Calculated results with some random noise added

θ-Al₂O₃, interstitial gallium (Gaᵢ) diffusion, charge state +1 by approximate r²SCAN → migration barrier (along [0 1 0]) 0.18 eV
2H-WSe2 in P63/mmc, P on Se's site next to Re on W's site by approximate HSE06 (remark: the donor level of Re_W is probably too deep) → binding energy (positive if they attract) (P_Se(-1) + Re_W(+1) → P_Se–Re_W(0)) 0.26 eV
HfO2 in Pca21, Co migration by the interstitial mechanism, polar orthorhombic, charge 0, unpaired electrons: 1 by approximate r²SCAN → migration barrier (along [0 0 1]) 1.17 eV
wurtzite ZnO in P63mc, Ag on Zn's site next to N on O's site by approximate HSE06 (remark: at or just beyond a band edge in HSE06) → transition level above valence band (-1/-2) 2.69 eV